# ML estimates for possibly hypothetical materials (not calculations)

Within ML-r2SCAN + spin-orbit coupling, monoclinic Rb2LiTlBr6 in P2_1/c is found to have a r2SCAN gap with the coupling of 1.55 eV.
Within ML-DFT-r2SCAN, rhombohedral CsSbF6 in R-3 is found to have a mean sound speed of 1.42 km/s.
Rh(001) on top of Ta2C(01−11) was studied in ML-r2SCAN+rVV10 (remark: this method failed a lab check), where its contact angle equals 46 degrees.
Within ML-r2SCAN+rVV10 with HSE06 band edges, the point defect V(Na) in orthorhombic Na2SrGeS4 in Fmm2 (remark: further charges may be stable) is found to have a transition level below conduction band (0/-1) of 2.97 eV.